Estimated by a model fitted to DFT

compound & space group & case & functional & result \\
\hline
w-AlN & - & Sb(Al)-O(N) & estimated HSE06 & binding energy (> 0 is attractive) for neutral defects 2.04 eV \\
rock-salt MgO & - & Vac(O)-Sb(Mg) & surrogate HSE06 & binding energy (> 0 is attractive) for neutral defects 1.77 eV \\
monoclinic ZrO2 & - & C(O)-Ba(Zr) & ML-estimated HSE06 & binding energy (> 0 is attractive) for (Ba(Zr)–C(O))⁻¹ from Ba(Zr)⁻² + C(O)⁺¹ 1.56 eV \\
CaF2 & Fm-3m & I on F's site next to a vacancy of Ca & ML-predicted HSE06 & binding energy (> 0 is attractive) for neutral defects 5.26 eV \\
InGaZnO4 & P2/m & Lu on Zn's site next to W on Ga's site, an ordered alloy & surrogate HSE06 & binding energy (> 0 is attractive) for (Lu(Zn)–W(Ga))⁺² from Lu(Zn)⁺¹ + W(Ga)⁺¹ -0.2 eV \\
β-Ga2O3 & C2/m & Mo(Ga)-Li(Ga) & ML-HSE06 & binding energy (> 0 is attractive) for neutral defects 4.15 eV \\
m-HfO2 & - & Cu(Hf)-Be(Hf) & ML-estimated HSE06 & binding energy (> 0 is attractive) for (Be(Hf)–Cu(Hf))⁻⁴ from Be(Hf)⁻² + Cu(Hf)⁻² -0.1 eV \\
2H-WS2 & P63/mmc & Li(i)-C(S) & surrogate HSE06 & binding energy (> 0 is attractive) for neutral defects 1.88 eV \\
rutile (TiO2) & - & Se(O)-I(O) & surrogate HSE06 & binding energy (> 0 is attractive) for neutral defects 0.08 eV \\
O4 Si1 Zr1 & I41/amd & Vac(O)-I(O) & ML-predicted HSE06 & binding energy (> 0 is attractive) for (I(O)–Vac(O))⁺¹ from I(O)⁺¹ + Vac(O)⁰ 1.07 eV \\
α-Al2O3 & - & La(Al)-In(Al) & surrogate HSE06 & binding energy (> 0 is attractive) for Fermi energy at the valence band edge 0 eV \\
Hf1 O4 Si1 & I41/amd & Zr(Hf)-Mg(Si) & ML-predicted HSE06 & binding energy (> 0 is attractive) for (Mg(Si)–Zr(Hf))⁻³ from Mg(Si)⁻² + Zr(Hf)⁻¹ -0.68 eV \\
hexagonal La2O3 & P-3m1 & Zr(La)-Re(La) & estimated HSE06 & binding energy (> 0 is attractive) for (Re(La)–Zr(La))⁺⁴ from Re(La)⁺³ + Zr(La)⁺¹ 0.13 eV \\
CuAu-type InGaAs2 & - & Y(Ga)-Ge(In), ordered alloy phase & ML-predicted HSE06 & binding energy (> 0 is attractive) for (Ge(In)–Y(Ga))⁺¹ from Ge(In)⁺¹ + Y(Ga)⁰ 0.13 eV \\
alpha-quartz SiO2 & - & Si(i)-Li(Si) & ML-predicted HSE06 & binding energy (> 0 is attractive) for (Li(Si)–Si(i))⁻¹ from Li(Si)⁻³ + Si(i)⁺² 6.7 eV \\
zinc-blende CdTe & - & Cr(i)-Zr(Cd) & ML-HSE06 & binding energy (> 0 is attractive) for (Zr(Cd)–Cr(i))⁺³ from Zr(Cd)⁺² + Cr(i)⁺¹ -0.44 eV \\
diamond cubic Si & Fd-3m & Na(i)-Li(i) & estimated HSE06 & binding energy (> 0 is attractive) for neutral defects 0 eV \\
bixbyite In2O3 & - & Na(i)-La(In) & ML-predicted HSE06 & binding energy (> 0 is attractive) for (La(In)–Na(i))⁺¹ from La(In)⁰ + Na(i)⁺¹ 0.08 eV \\
zinc-blende InP & - & Sr(In)-Ni(In) & surrogate HSE06 & binding energy (> 0 is attractive) for (Ni(In)–Sr(In))⁻¹ from Ni(In)⁰ + Sr(In)⁻¹ 0.32 eV \\
cubic CeO2 & - & interstitial vanadium atom paired with a Mo atom occupying a Ce lattice site & ML-estimated HSE06 & binding energy (> 0 is attractive) for (Mo(Ce)–vanadium(i))⁺³ from Mo(Ce)⁺¹ + vanadium(i)⁺² 0.62 eV \\
beta-Si3N4 & - & Na(Si)-Mg(Si) & ML-predicted HSE06 & binding energy (> 0 is attractive) for (Mg(Si)–Na(Si))⁻³ from Mg(Si)⁻² + Na(Si)⁻¹ -0.3 eV \\
diamond-cubic Ge & - & Sb(Ge)-C(Ge) & estimated HSE06 & binding energy (> 0 is attractive) for neutral defects 0.06 eV \\
4H-SiC & - & S(C)-Pt(Si) & ML-predicted HSE06 & binding energy (> 0 is attractive) for neutral defects 4.25 eV \\
C & Fd-3m & As on C's site next to interstitial Be & ML-estimated HSE06 & binding energy (> 0 is attractive) for (As(C)–Be(i))⁰ from As(C)⁰ + Be(i)⁰ 0.92 eV \\
sinoite (Si2N2O) & - & H(i)-Sc(Si) & ML-predicted HSE06 & binding energy (> 0 is attractive) for neutral defects 5.02 eV \\
tetragonal SrTiO3 & I4/mcm & Cu(i)-Fe(Ti) & ML-HSE06 & binding energy (> 0 is attractive) for Fermi energy at mid-gap 0.31 eV \\
zinc-blende GaAs & F-43m & Vac(As)-Cd(Ga) & ML-HSE06 & binding energy (> 0 is attractive) for (Cd(Ga)–Vac(As))⁻² from Cd(Ga)⁻¹ + Vac(As)⁻¹ 0.44 eV \\
Hf1 O4 Zr1 & Pc & Be(Zr)-Al(Zr), ordered alloy phase & surrogate HSE06 & binding energy (> 0 is attractive) for neutral defects 1.39 eV \\
h-BN & P63/mmc & Fe(i)-Si(B) & surrogate HSE06 & binding energy (> 0 is attractive) for neutral defects 1.55 eV \\
rutile GeO2 & P42/mnm & Te(O)-Cl(O) & ML-predicted HSE06 & binding energy (> 0 is attractive) for (Cl(O)–Te(O))⁺⁵ from Cl(O)⁺¹ + Te(O)⁺⁴ -0.67 eV \\
zinc-blende ZnSe & F-43m & Si on Zn's site next to interstitial Be & ML-estimated HSE06 & binding energy (> 0 is attractive) for (Si(Zn)–Be(i))⁺² from Si(Zn)⁰ + Be(i)⁺² 0.89 eV \\
zinc-blende GaSb & F-43m & Te on Sb's site next to interstitial Ni & ML-HSE06 & binding energy (> 0 is attractive) for neutral defects 0.02 eV \\